* BaNbSbO6 (space group P-31c): ML-DFT-r2SCAN elastic constant C11 206 GPa
* RuRh2Ba (space group P4/mmm): ML-DFT-r2SCAN elastic constant C11 190 GPa
* Mn2Au8Al (space group C2/m): ML-DFT-r2SCAN elastic constant C11 180 GPa
* SiCo3B (space group R-3m): ML-DFT-r2SCAN elastic constant C11 382 GPa
* C14H14Cu2Br2N4 (space group P-1): ML-r2SCAN+rVV10 elastic constant C11 25 GPa
* Ce3MnC3 (space group Cmcm): ML-DFT-r2SCAN elastic constant C11 160 GPa
* SrCaCoF6 (space group P-31c): ML-r2SCAN+U+rVV10 elastic constant C11 104 GPa
* La3Cu2Si7 (space group R3m): ML-DFT-r2SCAN elastic constant C11 163 GPa
* LaU2O7 (space group P21/m): ML-DFT-r2SCAN elastic constant C11 233 GPa
* Zn2MoO4 (space group Imma): ML-DFT-r2SCAN elastic constant C11 265 GPa
* CsK2RbV2O7 (space group Pbcn): ML-DFT-r2SCAN elastic constant C11 55 GPa
* CsYS2 (space group R-3m): ML-r2SCAN+rVV10 elastic constant C11 87 GPa
* Rb2HgZn2Se4 (space group C2/m): ML-DFT-r2SCAN elastic constant C11 52 GPa
* GaPSe3Te (space group P1): ML-r2SCAN+rVV10 elastic constant C11 48 GPa
* YGa3FePd3 (space group P4/mmm): ML-DFT-r2SCAN elastic constant C11 168 GPa
* yttrium calcium oxyborate (Ca4YO(BO3)3) (space group Cm): ML-DFT-r2SCAN elastic constant C11 183 GPa